Within ML-DFT-r2SCAN, MnBaSi2 (space group Cmcm) is found to have a ρ(300 K) of 93 μΩ-cm.
SnZrSi2Se6 (space group P312) was studied in ML-r2SCAN+rVV10, where its electron effective mass equals 2.0 m_0.